Compound, Method, Remark, Electron barrier [eV]
Pm-3n V3Si(100) on Cmc21 SrBi2Ta2O9(100), ML-r²SCAN+rVV10 with HSE06 band edges, this method failed a lab check, 0.77
"P63/mmc Mg(0001) on P63/m Si3N4(10-10), fit 2", ML-r²SCAN+rVV10 with HSE06 band edges, this method failed a lab check, 3.36
hexagonal Cr2AlC (0001)/orthorhombic SrV2O6 (100), ML-r²SCAN+rVV10 with HSE06 band edges, this method failed a lab check, 0.53
hexagonal Mo2GaC (0001)/α-Zn2SiO4 (21-31), ML-r²SCAN+rVV10 with HSE06 band edges, this method failed a lab check, 1.19
anti-ThCr2Si2-type Gd2BiO2 (103)/orthorhombic P (010), ML-r²SCAN+rVV10 with HSE06 band edges, this method failed a lab check; 4f levels left out, 0.21
hexagonal Ti (0001)/tetragonal ZnGeP2 (110), ML-r²SCAN+rVV10 with HSE06 band edges, this method failed a lab check, 0.93
Pm-3m TbZn(110) on C2/c Y2SiO5(10-1), ML-r²SCAN+rVV10 with HSE06 band edges, this method failed a lab check; 4f levels left out, 1.49
orthorhombic Co2Si (001)/tetragonal BaSrTi2O6 (110) [perovskite (100)], ML-r²SCAN+rVV10 with HSE06 band edges, this method failed a lab check, 0.37
trigonal SiTe2 (0001)/β-BeO2H2 (011), ML-r²SCAN+rVV10 with HSE06 band edges, this method failed a lab check, 3.98
hexagonal Sr (0001)/triclinic Ca2V2O7 (001), ML-r²SCAN+rVV10 with HSE06 band edges, this method failed a lab check, 0.52
"tetragonal TaMoN (001)/trirutile ZnSb2O6 (101), fit 2", ML-r²SCAN+rVV10 with HSE06 band edges, this method failed a lab check, -0.30
"tetragonal TiAl (001)/cubic GaSb (111)B, fit 2", ML-r²SCAN+rVV10 with HSE06 band edges, this method failed a lab check, 0.58
Cmcm Fe3Al2Si4(001) on Pn-3m Cu2O(111), ML-r²SCAN+rVV10 with HSE06 band edges, this method failed a lab check, 0.78
tetragonal YSi2 (103)/cubic SiC2N4 (111), ML-r²SCAN+rVV10 with HSE06 band edges, this method failed a lab check, 2.53
cubic VN (100)/orthorhombic CsCuO (110), ML-r²SCAN+rVV10 with HSE06 band edges, this method failed a lab check, 1.57
cubic Ir3Ge7 (100)/tetragonal Ag4SiO4 (111), ML-r²SCAN+rVV10 with HSE06 band edges, this method failed a lab check, 0.54
Fm-3m Al(100) on P4/nmm BaHI(001), ML-r²SCAN+rVV10 with HSE06 band edges, this method failed a lab check, 1.66
P6222 TaGe2(0001) on Cc Cu2SiSe3(010), ML-r²SCAN+rVV10 with HSE06 band edges, this method failed a lab check, 0.71
hexagonal Ru (10-10)/cubic Cu3VS4 (100), ML-r²SCAN+rVV10 with HSE06 band edges, this method failed a lab check, 0.70
cubic Co2MnSi (110)/orthorhombic AgCuS (010), ML-r²SCAN+rVV10 with HSE06 band edges, this method failed a lab check, 0.46
tetragonal Sn (100)/rhombohedral RbNdSe2 (0001), ML-r²SCAN+rVV10 with HSE06 band edges, this method failed a lab check; 4f levels left out, 2.43
Fm-3m Fe3Al(111) on Ia-3 Sc2O3(110), ML-r²SCAN+rVV10 with HSE06 band edges, this method failed a lab check, 1.53
hexagonal Sr (0001)/rhombohedral Th3N4 (0001), ML-r²SCAN+rVV10 with HSE06 band edges, this method failed a lab check, 0.34
tetragonal FePt (100)/trigonal SnS2 (0001), ML-r²SCAN+rVV10 with HSE06 band edges, this method failed a lab check, 0.62